Calculated results with some random noise added

formula	space group	case	functional	remark	result
C-type yttrium(III) oxide	-	substitutional Al impurity at the Y site adjacent to a substitutional Al impurity at the Y site (Al<sub>Y</sub>–Al<sub>Y</sub>)	approximate HSE	-	binding energy of the complex (> 0 is attractive) for neutral defects 0.47 eV
beta-trisilicon tetranitride	-	substitutional P impurity at the Si site adjacent to the Si vacancy (P<sub>Si</sub>–V<sub>Si</sub>)	approximate HSE	P_Si–v_Si can rearrange into a lower defect; v_Si(-4) may not be converged; v_Si can rearrange into a lower defect	binding energy of the complex (> 0 is attractive) for (P<sub>Si</sub>-V<sub>Si</sub>)<sup>3-</sup> from P<sub>Si</sub><sup>+</sup> + V<sub>Si</sub><sup>4-</sup> 2.9 eV
gallium(III) nitride	-	substitutional C impurity at the N site adjacent to a substitutional Ca impurity at the Ga site (C<sub>N</sub>–Ca<sub>Ga</sub>)	approximate HSE	C_N–Ca_Ga(+4) may not be converged; the host may rearrange around C_N(+3)	binding energy of the complex (> 0 is attractive) for (C<sub>N</sub>-Ca<sub>Ga</sub>)<sup>4+</sup> from C<sub>N</sub><sup>3+</sup> + Ca<sub>Ga</sub><sup>+</sup> 3.37 eV
h-boron nitride	-	substitutional Be impurity at the B site adjacent to a substitutional C impurity at the N site (Be<sub>B</sub>–C<sub>N</sub>)	approximate HSE	-	binding energy of the complex (> 0 is attractive) for (Be<sub>B</sub>-C<sub>N</sub>)<sup>0</sup> from Be<sub>B</sub><sup>0</sup> + C<sub>N</sub><sup>0</sup> 0.77 eV
monoclinic HfO2	P21/c	Ba on Hf's site next to interstitial Cu	approximate HSE	Ba_Hf–Cu_i(+3) may not be converged; the host may rearrange around Ba_Hf–Cu_i(+3); the host may rearrange around Ba_Hf(+1); a lower state of Ba_Hf(+1) may be missing	binding energy of the complex (> 0 is attractive) for (Ba<sub>Hf</sub>-Cu<sub>i</sub>)<sup>3+</sup> from Ba<sub>Hf</sub><sup>+</sup> + Cu<sub>i</sub><sup>2+</sup> -0.04 eV
4H-carborundum	P6<sub>3</sub>mc, no. 186	substitutional Mg impurity at the Si site adjacent to a substitutional S impurity at the C site (Mg<sub>Si</sub>–S<sub>C</sub>)	approximate HSE	-	binding energy of the complex (> 0 is attractive) for (Mg<sub>Si</sub>-S<sub>C</sub>)<sup>+</sup> from Mg<sub>Si</sub><sup>-</sup> + S<sub>C</sub><sup>2+</sup> 1.78 eV
zircon-type hafnium orthosilicate	-	O vacancy adjacent to the O vacancy (V<sub>O</sub>–V<sub>O</sub>)	approximate HSE	-	binding energy of the complex (> 0 is attractive) for (V<sub>O</sub>-V<sub>O</sub>)<sup>+</sup> from V<sub>O</sub><sup>0</sup> + V<sub>O</sub><sup>+</sup> 1.22 eV
zinc-blende GaAs	F-43m	Mg on Ga's site next to a vacancy of As	approximate HSE	v_As can rearrange into a lower defect	binding energy of the complex (> 0 is attractive) for neutral defects 2.09 eV
hexagonal lanthanum(III) oxide	-	substitutional Zr impurity at the La site adjacent to interstitial O (Zr<sub>La</sub>–O<sub>i</sub>)	approximate HSE	the host may rearrange around Zr_La–O_i(-3)	binding energy of the complex (> 0 is attractive) for (Zr<sub>La</sub>-O<sub>i</sub>)<sup>3-</sup> from Zr<sub>La</sub><sup>-</sup> + O<sub>i</sub><sup>2-</sup> 0.65 eV
baddeleyite (zirconium oxide)	-	substitutional Sc impurity at the Zr site adjacent to a substitutional Sc impurity at the Zr site (Sc<sub>Zr</sub>–Sc<sub>Zr</sub>)	approximate HSE	-	binding energy of the complex (> 0 is attractive) for E<sub>F</sub> at midgap -0.18 eV
aluminium nitride	-	substitutional Be impurity at the Al site adjacent to a substitutional Sc impurity at the Al site (Be<sub>Al</sub>–Sc<sub>Al</sub>)	approximate HSE	-	binding energy of the complex (> 0 is attractive) for (Be<sub>Al</sub>-Sc<sub>Al</sub>)<sup>+</sup> from Be<sub>Al</sub><sup>0</sup> + Sc<sub>Al</sub><sup>0</sup> + h⁺ 0.3 eV
Cu2O	Pn-3m	Cl on O's site next to Cl on O's site	approximate HSE	the host may rearrange around Cl_O(-1)	binding energy of the complex (> 0 is attractive) for (Cl<sub>O</sub>-Cl<sub>O</sub>)<sup>2-</sup> from Cl<sub>O</sub><sup>-</sup> + Cl<sub>O</sub><sup>-</sup> 0.67 eV
gallium(III) antimonide	-	Ga-on-Sb antisite adjacent to a substitutional Te impurity at the Sb site (Ga<sub>Sb</sub>–Te<sub>Sb</sub>)	approximate HSE	Ga_Sb(0) may not be converged	binding energy of the complex (> 0 is attractive) for neutral defects 1.36 eV
elemental silicon	-	substitutional S adjacent to F at an interstitial site (S<sub>Si</sub>–F<sub>i</sub>)	approximate HSE	-	binding energy of the complex (> 0 is attractive) for E<sub>F</sub> at midgap 1.76 eV
2H-MoS2	P63/mmc	Cl on S's site next to Ti on Mo's site	approximate HSE	-	binding energy of the complex (> 0 is attractive) for neutral defects 1.32 eV
β-gallia	-	substitutional Zn impurity at the Ga site adjacent to H at an interstitial site (Zn<sub>Ga</sub>–H<sub>i</sub>)	approximate HSE	-	binding energy of the complex (> 0 is attractive) for (Zn<sub>Ga</sub>-H<sub>i</sub>)<sup>+</sup> from Zn<sub>Ga</sub><sup>0</sup> + H<sub>i</sub><sup>+</sup> 0.44 eV
tetragonal strontium titanium oxide	-	substitutional Mg impurity at the Ti site adjacent to a substitutional Na impurity at the Sr site (Mg<sub>Ti</sub>–Na<sub>Sr</sub>)	approximate HSE	sensitive to the host's soft mode; the perfect host can distort, which the reference lacks	binding energy of the complex (> 0 is attractive) for E<sub>F</sub> at the CBM 0.09 eV
alpha-quartz silicon dioxide	-	Si vacancy adjacent to Li at an interstitial site (V<sub>Si</sub>–Li<sub>i</sub>)	approximate HSE	v_Si(-3) may not be converged	binding energy of the complex (> 0 is attractive) for (V<sub>Si</sub>-Li<sub>i</sub>)<sup>2-</sup> from V<sub>Si</sub><sup>3-</sup> + Li<sub>i</sub><sup>+</sup> 4.87 eV
zirconium orthosilicate	I4<sub>1</sub>/amd, no. 141	substitutional F impurity at the O site adjacent to a substitutional F impurity at the O site (F<sub>O</sub>–F<sub>O</sub>)	approximate HSE	the host may rearrange around F_O(-1)	binding energy of the complex (> 0 is attractive) for (F<sub>O</sub>-F<sub>O</sub>)<sup>2-</sup> from F<sub>O</sub><sup>-</sup> + F<sub>O</sub><sup>-</sup> -0.36 eV
2H-tungsten(IV) selenide	-	substitutional N impurity at the Se site adjacent to a substitutional P impurity at the Se site (N<sub>Se</sub>–P<sub>Se</sub>)	approximate HSE	N_Se–P_Se(-2) has its parts in two layers	binding energy of the complex (> 0 is attractive) for E<sub>F</sub> at the CBM 0.01 eV
bixbyite indium sesquioxide	Ia-3, no. 206	substitutional Ga impurity at the In site adjacent to interstitial O (Ga<sub>In</sub>–O<sub>i</sub>)	approximate HSE	-	binding energy of the complex (> 0 is attractive) for neutral defects 1.17 eV
diamond-cubic Ge	Fd-3m	Ga on Ge's site next to In on Ge's site	approximate HSE	-	binding energy of the complex (> 0 is attractive) for (Ga<sub>Ge</sub>-In<sub>Ge</sub>)<sup>0</sup> from Ga<sub>Ge</sub><sup>-</sup> + In<sub>Ge</sub><sup>-</sup> + 2 h⁺ -0.06 eV
cubic scandium(III) oxide	Ia-3, no. 206	substitutional Mg impurity at the Sc site adjacent to a substitutional Si impurity at the Sc site (Mg<sub>Sc</sub>–Si<sub>Sc</sub>)	approximate HSE	-	binding energy of the complex (> 0 is attractive) for neutral defects 5.22 eV
indium gallium zinc oxide	P2/m, no. 10	substitutional Mg impurity at the Zn site adjacent to interstitial O (Mg<sub>Zn</sub>–O<sub>i</sub>), ordered alloy structure	approximate HSE	-	binding energy of the complex (> 0 is attractive) for (Mg<sub>Zn</sub>-O<sub>i</sub>)<sup>+</sup> from Mg<sub>Zn</sub><sup>0</sup> + O<sub>i</sub><sup>+</sup> 0.2 eV